Estimated by a model fitted to DFT

Pd on Si's site next to Se on Si's site in diamond cubic Si [Fd-3m] was studied in ML-HSE06, where its binding energy E_b (positive means attraction) for (Pd(Si)–Se(Si))× formed from Pd(Si)′ + Se(Si)• equals 1.48 eV.

The strontium-oxygen pair (Sr(Zr)–Oᵢ) in baddeleyite (zirconium oxide) was studied in ML-estimated HSE06, where its binding energy E_b (positive means attraction) for neutral pair from neutral constituents equals 1.5 eV.

Within surrogate HSE06, the lithium-oxygen pair (Li(Ga)–Oᵢ) in beta-gallia is found to have a binding energy E_b (positive means attraction) for (Li(Ga)–Oᵢ)′ formed from Li(Ga)′ + Oᵢ× of 1.59 eV.

S on N's site next to interstitial Cu in wurtzite GaN [P63mc] was studied in estimated HSE06, where its binding energy E_b (positive means attraction) for neutral pair from neutral constituents equals 0.91 eV.

The tantalum-manganese pair (Ta(Hf)–Mnᵢ) in polar orthorhombic hafnium dioxide [Pca2₁] was studied in ML-estimated HSE06, where its binding energy E_b (positive means attraction) for neutral pair from neutral constituents equals 0.85 eV.

The arsenic-sulfur pair (As(In)–S(P)) in zincblende indium(III) phosphide was studied in estimated HSE06, where its binding energy E_b (positive means attraction) for E_F = E_v + E_g/2 equals 0.48 eV.

Within ML-HSE06, the bismuth-nitrogen pair (Bi(C)–N(C)) in carbon [Fd-3m] is found to have a binding energy E_b (positive means attraction) for p-type limit, E_F = E_v of 0.15 eV.

Within surrogate HSE06, interstitial F next to interstitial Mn in 4H-SiC [P63mc] is found to have a binding energy E_b (positive means attraction) for neutral pair from neutral constituents of 3.19 eV.

The scandium-tin pair (Sc(Y)–Sn(Y)) in cubic yttrium(III) oxide was studied in surrogate HSE06, where its binding energy E_b (positive means attraction) for (Sc(Y)–Sn(Y))′ formed from Sc(Y)× + Sn(Y)′ equals 0.11 eV.

Within estimated HSE06, C on B's site next to Sn on B's site in h-BN [P63/mmc] is found to have a binding energy E_b (positive means attraction) for neutral pair from neutral constituents of 2.01 eV.

The chlorine-carbon pair (Cl(O)–Cᵢ) in bixbyite scandium(III) oxide was studied in surrogate HSE06, where its binding energy E_b (positive means attraction) for (Cl(O)–Cᵢ)••••• formed from Cl(O)• + Cᵢ•••• equals -0.71 eV.

P on Ge's site next to interstitial Ge in zinc-blende SiGe [F-43m] (an ordered alloy) was studied in ML-predicted HSE06, where its binding energy E_b (positive means attraction) for p-type limit, E_F = E_v equals -0.43 eV.

Within estimated HSE06, the beryllium-zinc pair (Be(Al)–Zn(Al)) in alpha-aluminium oxide [R-3c] is found to have a binding energy E_b (positive means attraction) for neutral pair from neutral constituents of 0.56 eV.

B on In's site next to Zr on In's site in bixbyite In2O3 [Ia-3] was studied in estimated HSE06, where its binding energy E_b (positive means attraction) for (B(In)–Zr(In))• formed from B(In)× + Zr(In)• equals 0.19 eV.

Within estimated HSE06, the iron-sulfur pair (Fe(Al)–S(N)) in wurtzite aluminium nitride is found to have a binding energy E_b (positive means attraction) for (Fe(Al)–S(N))• formed from Fe(Al)× + S(N)• of 0.25 eV.

The phosphorus-tungsten pair (P(Zr)–W(Zr)) in ordered Hf₀.₅Zr₀.₅O₂ [Pc] (ordered mixed crystal) was studied in ML-predicted HSE06, where its binding energy E_b (positive means attraction) for (P(Zr)–W(Zr))′′′′ formed from P(Zr)′′′ + W(Zr)′ equals 0.13 eV.

B on Zn's site next to B on Zn's site in wurtzite ZnO [P63mc] was studied in surrogate HSE06, where its binding energy E_b (positive means attraction) for p-type limit, E_F = E_v equals -0.13 eV.

The niobium-tellurium pair (Nb(Zr)–Te(O)) in zircon (ZrSiO₄) was studied in ML-predicted HSE06, where its binding energy E_b (positive means attraction) for (Nb(Zr)–Te(O))′′ formed from Nb(Zr)′ + Te(O)′ equals 0.71 eV.

Within estimated HSE06, S on O's site next to interstitial H in rutile SnO2 [P42/mnm] is found to have a binding energy E_b (positive means attraction) for (S(O)–Hᵢ)••••• formed from S(O)•••• + Hᵢ• of -0.9 eV.

The iron-zinc pair (Fe(Si)–Zn(Si)) in hafnon (hafnium orthosilicate) was studied in estimated HSE06, where its binding energy E_b (positive means attraction) for (Fe(Si)–Zn(Si))× formed from Fe(Si)× + Zn(Si)× equals 0.84 eV.

Within ML-estimated HSE06, the tellurium-lithium pair (Te(Ge)–Liᵢ) in germanium-I is found to have a binding energy E_b (positive means attraction) for (Te(Ge)–Liᵢ)••• formed from Te(Ge)•• + Liᵢ• of -0.56 eV.

N on O's site next to interstitial Cl in rutile TiO2 [P42/mnm] was studied in ML-predicted HSE06, where its binding energy E_b (positive means attraction) for (N(O)–Clᵢ)× formed from N(O)′ + Clᵢ• equals 0.44 eV.